ML-r2SCAN meta-GGA gives the (101) surface of La9In4 (space group I4/m) a work function of 2.96 eV.
ML-r2SCAN+rVV10 with HSE06 band edges predicts that cubic Y₂Ti₂O₇(110) contacted by cubic ErMg(100) (remark: this method failed a lab check; 4f levels left out) has an electron barrier of 0.47 eV.
ML-r2SCAN meta-GGA predicts that a (111)-oriented Au₁₂Si₃S₈ surface (space group Fm-3m, no. 225) has a surface energy of 0.41 J/m2.
ML-r2SCAN with hybrid band edges predicts that amorphous Ga0.6Ge0.4O1.7 on GaN (remark: a learned potential made the glass; this method failed a lab check) has an electron barrier of 0.67 eV.
ML-r2SCAN meta-GGA predicts that InGa₂Cu₃Se₈ (space group Pm, no. 6) has a plasma frequency of 2.22 eV.
ML-HSE06 hybrid DFT predicts that InGa3Cu4Sb4Se4S12 (space group P3) has an estimated band gap of 1.93 eV.
ML-r2SCAN+rVV10 predicts that SnAs2O7 (space group P21) has a mean electron effective mass of 0.43 m_e.
ML-r2SCAN+rVV10 gives CuAu(101) deposited on Y₂Si₂O₇(110) (remark: this method failed a lab check) a work of separation of 0.83 J/m².